Neural-network predictions for possibly hypothetical materials (not simulated directly):

Formula, Space group, Functional, Result
FeK₂Cl₅, C2/m, ML-r2SCAN+U, mean phonon frequency 143 cm-1
InLiK₂As₂, Cmce, ML-r2SCAN+rVV10, hole mass (along c) 0.93 m_e